ML estimates (not simulated directly)

1. monoclinic Sr2VO3(NO4) in Cm: ML-r2SCAN high-frequency relative permittivity 2.8
2. Ir3Pt gate electrode on a-HfSiO4: ML-r2SCAN (remark: a learned potential made the glass) rigid work of separation 0.8 J/m^2
3. tetragonal Rb2CdO2 in I4/mmm, (101) slab, from the bulk band edges: ML-r2SCAN E_vac − E_VBM 2.9 eV
4. orthorhombic Sn2IF3 in Cmcm: ML-HSE06 high-frequency relative permittivity 4.3
5. monoclinic MgNb6O16 in Pm: ML-r2SCAN formation energy from the elements -2.9 eV per atom
6. monoclinic Dy2V3Si4Mo3W13 in P21/c: ML-r2SCAN elastic shear modulus 117 GPa
7. Ni3Mo2O9 in P21/m, (001) surface, from the bulk band edges: ML-HSE06 E_vac − E_VBM 8.6 eV
8. tetragonal Sb3PdSi2 in P-4m2, (101) slab: ML-r2SCAN surface energy 0.5 J/m^2
9. trigonal GeV3OS4 in P321: ML-r2SCAN formation energy from the elements -1.2 eV per atom
10. monoclinic Ag3Cr(PO4)2 in C2/m: ML-HSE06 high-frequency relative permittivity 3.7
11. tetragonal HgCdSnS4 in I-4: ML-HSE06+D3 estimated energy band gap 2.1 eV
12. monoclinic BaCaTaBiTe3O3 in C2/m, (111) slab: ML-r2SCAN E_vac − E_VBM 4.8 eV
13. triclinic Ge3Te4 in P1: ML-r2SCAN elastic shear modulus 10 GPa
14. Mn2Sc2S5 in P21: ML-r2SCAN+rVV10 B_0 69 GPa
15. Sc4O in Pm-3m, (100) surface: ML-RPBE RPBE ΔE_ads(*H) -0.8 eV
16. tetragonal Cd4Cu2SnTe4Se2S in I-42m, (101) slab, from the bulk band edges: ML-r2SCAN+rVV10 E_vac − E_VBM 5.2 eV
17. monoclinic YSc2MnB2 in C2/m: ML-HSE06 estimated energy band gap 0.0 eV
18. orthorhombic Ag2GeTe2S in Cmc21, Ni_{Ge} center: ML-r2SCAN+rVV10 with HSE06 band edges (remark: further charges may be stable) transition level ε(0/−) measured from the VBM 0.2 eV
19. hexagonal AuIn6Sn2 in P-62m: ML-r2SCAN plasma energy 6.1 eV
20. amorphous Ge6S69Te25: ML-r2SCAN with HSE06's shift (remark: a learned potential made the glass; this method failed a lab check) estimated optical band gap E_g from the Tauc plot 1.2 eV
21. RuO2 (110)/monolayer MoSe2: ML-r2SCAN+rVV10 with HSE06 band edges (remark: this method failed a lab check) Schottky barrier to the conduction band 1.4 eV
22. hexagonal Er2IrSi in P63/mmc, (0001) slab: ML-r2SCAN vacuum work function 2.7 eV
23. tetragonal CuSnTe10 in I-42m: ML-r2SCAN+rVV10 plasma energy 3.6 eV
24. amorphous P57H31N12 at 1.806 g/cm³: ML-r2SCAN (remark: a learned potential made the glass) static relative permittivity ε_r 9